At the ML-r2SCAN+rVV10 with HSE06 band edges level, Zn-site Al (Al_Zn) in CdZn₃Te₄ (P4̄3m, no. 215) (at the chemical potential limit most favorable to the defect) (remark: further charges may be stable) shows an E_form (EF at midgap) of 0.2 eV. According to ML-r2SCAN+rVV10 with HSE06 band edges, Cu vacancy in AgCuGaAlS4 (P2221) (in the growth that favours it most) (remark: further charges may be stable) has an E_form (EF at midgap) of -0.4 eV. According to an ML model of the study of a defect (r2SCAN+rVV10, against HSE06's band edges), the H interstitial (Hᵢ) in P-copper tungsten sulfide (remark: further charges may be stable) has a defect formation energy at mid-gap under the most favorable growth conditions of 1.8 eV. According to ML-r2SCAN with HSE06 band edges, Gd-site Nd (Nd_Gd) in GdTa₇O₁₉ (P6̄c2, no. 188) (at the chemical potential limit most favorable to the defect) (remark: further charges may be stable) has an E_form (EF at midgap) of 0.1 eV. At the ML-r2SCAN+rVV10 with HSE06 band edges level, S-site F (F_S) in ScInS₃ (Cmc2₁, no. 36) (at the chemical potential limit most favorable to the defect) (remark: further charges may be stable) shows an E_form (EF at midgap) of 1.1 eV. At the ML-r2SCAN with HSE06 band edges level, a Ge substitutional (Ge_Si) in silicon (Cmcm, no. 63) (at the chemical potential limit most favorable to the defect) (remark: further charges may be stable) shows an E_form (EF at midgap) of 0.1 eV. According to ML-r2SCAN with HSE06 band edges, a Sb vacancy (V_Sb) in Y₃Pd₃Sb₄ (I4̄3d, no. 220) (at the chemical potential limit most favorable to the defect) (remark: further charges may be stable) has an E_form (EF at midgap) of 2.0 eV. At the ML model of the study of a defect (r2SCAN, against HSE06's band edges) level, interstitial H in Cd5ZnO6 (C2/m) (remark: further charges may be stable) shows a defect formation energy at mid-gap under the most favorable growth conditions of -0.4 eV. According to ML-r2SCAN with HSE06 band edges, Se-site F (F_Se) in Zn₄Se₃S (R3m, no. 160) (at the chemical potential limit most favorable to the defect) (remark: further charges may be stable) has an E_form (EF at midgap) of 1.0 eV. According to an ML model of the study of a defect (r2SCAN+rVV10, against HSE06's band edges), the H interstitial (Hᵢ) in Ag₂HgGeTeS₃ (Cm, no. 8) (remark: further charges may be stable) has a defect formation energy at mid-gap under the most favorable growth conditions of 0.9 eV. According to ML-r2SCAN with HSE06 band edges, a Sn vacancy (V_Sn) in Dy₂HfSnTe₄O₁₅ (I4₁/a, no. 88) (at the chemical potential limit most favorable to the defect) (remark: further charges may be stable) has an E_form (EF at midgap) of 2.3 eV. At the ML-r2SCAN with HSE06 band edges level, a Zn vacancy (V_Zn) in Zn₁₂Cd₈Te₁₅Se₅ (P1̄, no. 2) (at the chemical potential limit most favorable to the defect) (remark: further charges may be stable) shows an E_form (EF at midgap) of 0.6 eV. According to ML-r2SCAN+rVV10 with HSE06 band edges, interstitial P (Pᵢ) in Zn₂SnSiP₄ (I4̄, no. 82) (at the chemical potential limit most favorable to the defect) (remark: further charges may be stable) has an E_form (EF at midgap) of 3.0 eV. At the ML-r2SCAN with HSE06 band edges level, Fe on Ga's site in MgGa2GeN4 (I-42m) (in the growth that favours it most) (remark: further charges may be stable) shows an E_form (EF at midgap) of 1.2 eV. At the ML-r2SCAN+rVV10 with HSE06 band edges level, W-site Nb (Nb_W) in Bi₆WO₁₂ (R3̄, no. 148) (at the chemical potential limit most favorable to the defect) (remark: further charges may be stable) shows an E_form (EF at midgap) of 0.1 eV. According to an ML model of the study of a defect (r2SCAN+rVV10, against HSE06's band edges), Zr-site Sb (Sb_Zr) in Zr₂O₂SeS (P4/nmm, no. 129) (remark: further charges may be stable) has a defect formation energy at mid-gap under the most favorable growth conditions of 2.1 eV. At the ML model of the study of a defect (r2SCAN+rVV10, against HSE06's band edges) level, Sb on Bi's site in Bi2O2(SeO3) (Aem2) (remark: further charges may be stable) shows a defect formation energy at mid-gap under the most favorable growth conditions of 0.3 eV. At the ML model of the study of a defect (r2SCAN, against HSE06's band edges) level, Fe on Ga's site in GaAs (F-43m) (remark: further charges may be stable) shows a defect formation energy at mid-gap under the most favorable growth conditions of 0.9 eV. According to ML-r2SCAN+rVV10 with HSE06 band edges, Se-site As (As_Se) in Li₆MgSe₄ (P4̄2m, no. 111) (at the chemical potential limit most favorable to the defect) (remark: further charges may be stable) has an E_form (EF at midgap) of 0.8 eV. According to ML-r2SCAN+rVV10 with HSE06 band edges, the H interstitial (Hᵢ) in Mg₃HgTe₄ (P4̄3m, no. 215) (at the chemical potential limit most favorable to the defect) (remark: further charges may be stable) has an E_form (EF at midgap) of 1.7 eV. At the ML-r2SCAN with HSE06 band edges level, O-site N (N_O) in Zn₂BeO₃ (Imm2, no. 44) (at the chemical potential limit most favorable to the defect) (remark: further charges may be stable) shows an E_form (EF at midgap) of 2.4 eV. According to ML-r2SCAN with HSE06 band edges, Ta-site Hf (Hf_Ta) in tantalum pentoxide (C2/c, no. 15) (at the chemical potential limit most favorable to the defect) (remark: further charges may be stable) has an E_form (EF at midgap) of 0.2 eV. According to an ML model of the study of a defect (r2SCAN, against HSE06's band edges), the H interstitial (Hᵢ) in yttrium tantalate (C2/c, no. 15) (remark: further charges may be stable) has a defect formation energy at mid-gap under the most favorable growth conditions of 1.0 eV. At the ML-r2SCAN+rVV10 with HSE06 band edges level, a Sb vacancy (V_Sb) in Ba₃GaSb₃ (Cmce, no. 64) (at the chemical potential limit most favorable to the defect) (remark: further charges may be stable) shows an E_form (EF at midgap) of 1.2 eV. According to ML-r2SCAN+rVV10 with HSE06 band edges, Sm replacing Sb in aluminum antimonide AlSb (F4̄3m, #216) (Δμ at the growth limit of lowest defect ΔH_f) (remark: further charges may be stable) has an E_form (EF at midgap) of 3.4 eV. According to ML-r2SCAN with HSE06 band edges, Ag-site La (La_Ag) in AgCu₂SbS₄ (I4̄2m, no. 121) (at the chemical potential limit most favorable to the defect) (remark: further charges may be stable) has an E_form (EF at midgap) of 2.2 eV. According to an ML model of the study of a defect (r2SCAN, against HSE06's band edges), interstitial H in GaAlSbAs (R3m) (remark: further charges may be stable) has a defect formation energy at mid-gap under the most favorable growth conditions of 1.7 eV. At the ML model of the study of a defect (r2SCAN+rVV10, against HSE06's band edges) level, Al-site Si (Si_Al) in Ba₄Al₂Te₂Se₅ (P4/mbm, no. 127) (remark: further charges may be stable) shows a defect formation energy at mid-gap under the most favorable growth conditions of 0.6 eV. According to ML-r2SCAN+rVV10 with HSE06 band edges, Sb-site Sn (Sn_Sb) in Ga₂SbP (P4̄m2, no. 115) (at the chemical potential limit most favorable to the defect) (remark: further charges may be stable) has an E_form (EF at midgap) of 0.2 eV. According to ML-r2SCAN+rVV10 with HSE06 band edges, Ga-site Si (Si_Ga) in AgGaTeSe (Cc, no. 9) (at the chemical potential limit most favorable to the defect) (remark: further charges may be stable) has an E_form (EF at midgap) of 0.6 eV. According to ML-r2SCAN+rVV10 with HSE06 band edges, a Zr vacancy (V_Zr) in AlZrTaO₆ (P321, no. 150) (at the chemical potential limit most favorable to the defect) (remark: further charges may be stable) has an E_form (EF at midgap) of 3.4 eV.